Machine-learning estimates, not calculations

Task: estimate the ML-predicted r²SCAN+rVV10 result for P-3m1 Sm2O2S(01-11) on P42/nmc ZrO2(001).
Answer: work of separation 1.3 J/m^2

Task: estimate the ML-predicted r²SCAN+rVV10 result for Pnma PdGe(011) on Pnma Ru4Si3(001).
Answer: work of separation 2.5 J/m^2

Task: estimate the ML-predicted r²SCAN+rVV10 result for P6/mmm LaGa2(0001) on P-3m1 TiTe2(0001).
Answer: work of separation 1.7 J/m^2

Q: What does ML-predicted r²SCAN+rVV10 give for orthorhombic YGe (111)/rhombohedral Ni3C (01-12)?
A: The work of separation is 3.3 J/m^2.

Q: What does ML-predicted r²SCAN+rVV10 give for tetragonal Ni2B (101)/rock-salt NdSb (100)?
A: The work of separation is 2.5 J/m^2.

Task: estimate the ML-predicted r²SCAN+rVV10 result for fcc Al (110)/cubic SrTl (111).
Answer: work of separation 1.4 J/m^2

Task: estimate the ML-predicted r²SCAN+rVV10 result for Fm-3m TbTe(100) on Cmcm YSi(001).
Answer: work of separation 1 J/m^2

Task: estimate the ML-predicted r²SCAN+rVV10 result for trigonal SiO2 (10-10)/orthorhombic RuGa2 (010).
Answer: work of separation 2.1 J/m^2

Task: estimate the ML-predicted r²SCAN+rVV10 result for bcc Li (100)/L12 HfIr3 (100).
Answer: work of separation 3.6 J/m^2

Task: estimate the ML-predicted r²SCAN+rVV10 result for tetragonal V5Si3 (110)/cubic ZrMo2 (110).
Answer: work of separation 4.8 J/m^2

Task: estimate the ML-predicted r²SCAN+rVV10 result for Fm-3m Rh2P(100) on Pnma NiGe(011).
Answer: work of separation 4 J/m^2

Q: What does ML-predicted r²SCAN+rVV10 give for cubic ThN (100)/cubic TiRu (111)?
A: The work of separation is 3.3 J/m^2.

Q: What does ML-predicted r²SCAN+rVV10 give for orthorhombic LaFeO3 (110)/ilmenite-type CaSnO3 (0001)?
A: The work of separation is 1.4 J/m^2.

Q: What does ML-predicted r²SCAN+rVV10 give for Pm-3m RuAl(100) on Fd-3m LaMg2(100)?
A: The work of separation is 3.8 J/m^2.

Q: What does ML-predicted r²SCAN+rVV10 give for CaTiO3 (100) covered by Sn (100) (remark: this method failed a lab check: a work of adhesion's change between two substrates)?
A: The work of separation is 0.6 J/m^2.

Q: What does ML-predicted r²SCAN+rVV10 give for rock-salt GdSb (100)/hexagonal TiB2 (10-12)?
A: The work of separation is 2.5 J/m^2.

Task: estimate the ML-predicted r²SCAN+rVV10 result for rhombohedral NaLuS2 (10-14)/orthorhombic SiSe2 (010).
Answer: work of separation 0.2 J/m^2

Q: What does ML-predicted r²SCAN+rVV10 give for F-43m TiCoSb(110) on R-3m Ca2PI(0001)?
A: The work of separation is 0.6 J/m^2.

Q: What does ML-predicted r²SCAN+rVV10 give for tetragonal Ti5Si4 (101)/cubic RuSi (110) (remark: this method failed a lab check: work of separation)?
A: The work of separation is 4 J/m^2.

Q: What does ML-predicted r²SCAN+rVV10 give for orthorhombic Cu2SnTe3 (010)/cubic TiC (100)?
A: The work of separation is 1.1 J/m^2.

Task: estimate the ML-predicted r²SCAN+rVV10 result for fcc Pt (100)/trigonal La2O3 (01-11) (remark: this method failed a lab check: work of separation).
Answer: work of separation 1.5 J/m^2

Q: What does ML-predicted r²SCAN+rVV10 give for cubic YH2 (111)/hexagonal BaAg5 (10-10)?
A: The work of separation is 1.3 J/m^2.

Task: estimate the ML-predicted r²SCAN+rVV10 result for cubic LuMg (111)/cubic BaF2 (111) (remark: this method failed a lab check: work of separation).
Answer: work of separation 1.1 J/m^2

Q: What does ML-predicted r²SCAN+rVV10 give for cubic LaTe (100)/marcasite-type OsSb2 (101) (remark: this method failed a lab check: work of separation)?
A: The work of separation is 1.8 J/m^2.

Task: estimate the ML-predicted r²SCAN+rVV10 result for Si-terminated La2SiO5 (010) covered by Sb (0001) (remark: this method failed a lab check: a work of adhesion's change between two substrates).
Answer: work of separation 0.3 J/m^2

Task: estimate the ML-predicted r²SCAN+rVV10 result for tetragonal PbClF (001)/trigonal Ge2As2Te5 (0001).
Answer: work of separation 0.2 J/m^2

Task: estimate the ML-predicted r²SCAN+rVV10 result for Cmcm YGe3(021) on Fd-3m Ge(110) (remark: this method failed a lab check: work of separation).
Answer: work of separation 1.7 J/m^2

Q: What does ML-predicted r²SCAN+rVV10 give for B2 TiRe (110)/orthorhombic Pt2Ge3 (100)?
A: The work of separation is 3.8 J/m^2.

Task: estimate the ML-predicted r²SCAN+rVV10 result for A15 Cr3Si (110)/fcc Cu (111).
Answer: work of separation 3.9 J/m^2

Task: estimate the ML-predicted r²SCAN+rVV10 result for Immm Li2PdO2(001) on I-4 ZnIn2Se4(100).
Answer: work of separation 0.3 J/m^2

Q: What does ML-predicted r²SCAN+rVV10 give for Td-WTe2 (001)/orthorhombic CuTe (001)?
A: The work of separation is 0.3 J/m^2.

Task: estimate the ML-predicted r²SCAN+rVV10 result for cubic LuRh2 (100)/cubic TiIr3 (110).
Answer: work of separation 4.6 J/m^2